Estimated by a model fitted to DFT

With ML-r²SCAN+rVV10, we obtain for Cmcm Fe3Al2Si4(010) on I4/mmm Bi2O2Te(103) (remark: this method failed a lab check: work of separation) an ideal work of separation of 1.85 J/m².
With ML-r²SCAN+rVV10, we obtain for a monoclinic MoTe2(001)/rhombohedral Y6WO12(11-20) stack (remark: this method failed a lab check: work of separation) an ideal work of separation of 0.51 J/m².
Calculations on an orthorhombic NiB(111)/rhombohedral NaLuS2(10-14) stack with ML-r²SCAN+rVV10 (remark: this method failed a lab check: work of separation) yield an ideal work of separation of 0.73 J/m².
Calculations on a tetragonal In(101)/cubic MgAg(100) stack with ML-r²SCAN+rVV10 yield an ideal work of separation of 1.51 J/m².
Calculations on Pt3Sn(111) bonded to MoSi2(110) with ML-r²SCAN+rVV10 (remark: this method has passed no lab check, and failed one on pairs that react) yield an ideal work of separation of 3.56 J/m².
With ML-r²SCAN+rVV10, we obtain for a trigonal CaMg2Sb2(0001)/trigonal MgI2(0001) stack an ideal work of separation of 0.19 J/m².
Calculations on a cubic BaMoO3(110)/orthorhombic FeAs2(010) stack with ML-r²SCAN+rVV10 (remark: this method failed a lab check: work of separation) yield an ideal work of separation of 0.96 J/m².
Calculations on a cubic PdAs2(100)/hexagonal MgB2(10-11) stack with ML-r²SCAN+rVV10 yield an ideal work of separation of 1.7 J/m².